Machine-learning estimates, not calculations

Within ML-estimated r2SCAN+rVV10, rhombohedral As (0001) on top of cubic SrTiO₃ (100) (remark: this method failed a lab check: work of separation) is found to have an ideal work of separation (W_sep) of 0.47 J/m².
Within ML-estimated r2SCAN+rVV10, fcc Au (111) on top of C15 MgCu₂ (111) is found to have an ideal work of separation (W_sep) of 2.96 J/m².